CdK6I8(210) surface in Fm-3m; ML-DFT (r2SCAN); surface energy per unit area: 0.15 J m-2
ZrFe3Si4(001) surface in P1; ML-DFT (r2SCAN); surface energy per unit area: 1.91 J m-2
MgV4NiO12 in P-42m, (110) surface; ML-DFT (r2SCAN); surface energy per unit area: 0.54 J m-2
Pb4CaTe5(001) surface in I4/mmm; ML-r2SCAN+rVV10; surface energy per unit area: 0.33 J m-2